Predictions of a model fitted to DFT for real and hypothetical materials

Q: What does ML-r²SCAN give for a-Mg<sub>0.47</sub>Si<sub>0.45</sub>Na<sub>0.08</sub>O<sub>1.41</sub> (remark: a learned potential made the glass)?
A: The static relative permittivity is 7.12.

Q: What does ML-r²SCAN give for a-Sn<sub>0.68</sub>Al<sub>0.32</sub>O<sub>1.84</sub> (remark: a learned potential made the glass)?
A: The static relative permittivity is 13.1.

Task: estimate the ML-r²SCAN result for non-crystalline 27.5In2O3-45.1SnO2-13.4Al2O3-14.1HfO2 (mol%) (remark: a learned potential made the glass).
Answer: static relative permittivity 14.8

Task: estimate the ML-r²SCAN result for a-SiCaAlO<sub>x</sub>N<sub>y</sub> (Si:Ca:Al = 69:29:2, O:N = 81:19) (remark: a learned potential made the glass).
Answer: static relative permittivity 7.8

Q: What does ML-r²SCAN give for amorphous Ta90Sr10 oxide (remark: a learned potential made the glass)?
A: The static relative permittivity is 18.6.

Q: What does ML-r²SCAN give for amorphous Si73Sr14Al13 oxynitride with 64% N (remark: a learned potential made the glass)?
A: The static relative permittivity is 8.9.

Q: What does ML-r²SCAN give for a-Al<sub>0.49</sub>Ti<sub>0.27</sub>Si<sub>0.24</sub>O<sub>1.755</sub> (remark: a learned potential made the glass)?
A: The static relative permittivity is 9.9.

Task: estimate the ML-r²SCAN result for a-Al<sub>0.78</sub>Si<sub>0.22</sub>O<sub>1.61</sub> (remark: a learned potential made the glass).
Answer: static relative permittivity 7.47

Q: What does ML-r²SCAN give for a-Zr<sub>0.57</sub>N<sub>0.43</sub> (density 2.445 g/cm³) (remark: a learned potential made the glass)?
A: The static relative permittivity is 17.9.

Task: estimate the ML-r²SCAN result for amorphous Ti66W18Nb16 oxide (remark: a learned potential made the glass).
Answer: static relative permittivity 24.7

Q: What does ML-r²SCAN give for a-Si<sub>0.73</sub>Sn<sub>0.27</sub>O<sub>2</sub> (remark: a learned potential made the glass)?
A: The static relative permittivity is 5.63.

Q: What does ML-r²SCAN give for amorphous Si95P5 oxynitride with 75% N (remark: a learned potential made the glass)?
A: The static relative permittivity is 7.49.